A fitted model's guesses for real and hypothetical materials:

formula	space group	system	functional	remark	result
Na3Mn8Mo9N15F3	Cm	-	ML-DFT-r2SCAN	-	E_form -0.85 eV/atom
amorphous Zn5S77Te18	-	-	ML-DFT-r2SCAN	a learned potential made the glass	DC dielectric constant 9.8
GaP1−xSbx (x = 0.75)/AlSb heterojunction grown on In0.875Al0.125As(001)	-	-	ML-HSE06 with spin–orbit coupling	this method failed a lab check	conduction band offset (AlSb relative to GaP0.25Sb0.75) 0.46 eV
Sr3CrO6	P21/c	(100) surface	an ML model of the study of adsorption in HSE06 (starting from r²SCAN+rVV10's structures)	-	E_ads(S) from HSE06 -0.56 eV